Approximate values: calculated results with some random noise added.

The table lists the approximate hybrid DFT (HSE06) highest transition state energy for dopant hopping for diffusion of the Hf_{In}-v_{In} complex in bixbyite In2O3 (q = -2) as about 2.9 eV.
We consider diffusion of the N_{O}-v_{O} complex in zircon-type ZrSiO4 (q = -1) (remark: At the highest saddle the closed shell isn't the lowest electronic state), for which the approximate hybrid DFT (HSE06) highest transition state energy for dopant hopping is about 4.7 eV.
The short answer is that the approximate hybrid DFT (HSE06) highest transition state energy for dopant hopping for B migration by the vacancy mechanism in Ge (Fd-3m, diamond-cubic, on Ge's site, paired with a vacancy of Ge, charge -2, unpaired electrons: 1) (remark: The search reached its limit of time before it had tried every likely hop, so a lower path is likelier than usual; At the lowest form or the saddle a carrier is only weakly bound, and spreads over much of the supercell) is 2.14 eV.
For Re migration by the vacancy mechanism in TaN (P-6m2, WC-type, on Ta's site, paired with a vacancy of Ta), the highest transition state energy for dopant hopping at the approximate DFT (r2SCAN) level of theory is 3.3 eV.
The highest transition state energy for dopant hopping for Mg migration by the vacancy mechanism in AlAs (F-43m, zinc-blende, on Al's site, paired with a vacancy of Al, charge -4) (remark: The guest and the vacancy have formal charges of one sign, so they may repel, and be kept together only by the definition; In r2SCAN a form with the empty site further from the guest, or the host further rearranged, lies up to 0.3 eV below the lowest compact form; The r2SCAN search in 216 sites also met a path whose top is at only about 1.5 eV), according to approximate DFT (r2SCAN), is about 0.5 eV.
